Estimated by a model fitted to DFT

Crystal & Theory & Remark & Work of separation [J/m²] \\
\hline
P4/mmm MnPd(110) on Ibam Ti6Ge5(011) & estimated r2SCAN+rVV10 & - & 2.95 \\
P4/mmm NbIr(101) on Pm-3m Ca3SnO(110) & estimated r2SCAN+rVV10 & this method failed a lab check: work of separation & 1.53 \\
Ta3N5 (001)/La2O2S (0001) interface & estimated r2SCAN+rVV10 & - & 1.91 \\
VIr3 (110)/Au (100) interface & estimated r2SCAN+rVV10 & - & 3.64 \\
In (101) in contact with polar orthorhombic hafnia-type ZrO2 (110) & estimated r2SCAN+rVV10 & this method failed a lab check: a work of adhesion's change between two substrates & 0.82 \\
CoSn2 (101)/MgCu2 (110) interface & estimated r2SCAN+rVV10 & - & 2.08 \\
I-42d CuAlTe2(001) on Fm-3m SrSe(100) & estimated r2SCAN+rVV10 & - & 0.29 \\
F-43m GaN(100) on P42/mnm CoF2(100) & estimated r2SCAN+rVV10 & - & 2.06 \\
P63mc MoN(11-20) on P-6m2 WN(0001) & estimated r2SCAN+rVV10 & - & 5.41 \\
Pa-3 PdAs2(110) on P6/mmm HfB2(10-11) & estimated r2SCAN+rVV10 & - & 2.43 \\
Rh (111)/LaRu2 (110) interface & estimated r2SCAN+rVV10 & - & 4.2 \\
Cr2O3 (01-12)/PtS (112) interface & estimated r2SCAN+rVV10 & - & 1.11 \\